# Output of a DFT surrogate for known or invented materials (not calculations)

formula & space group & functional & hole eff. mass [m_e] \\
\hline
Rb3Pt2O4 & Cmcm & ML-r2SCAN & 5.5 \\
ordered Na$_{1.5}$Li$_{1.5}$GaBr$_{6}$ & P1 & ML-r2SCAN+U & 6.4 \\
Zn2GeMo3O12 & Fm-3c & ML-r2SCAN & 5.6 \\
CaSr3O4 & Pm-3n & ML-r2SCAN & 1.12 \\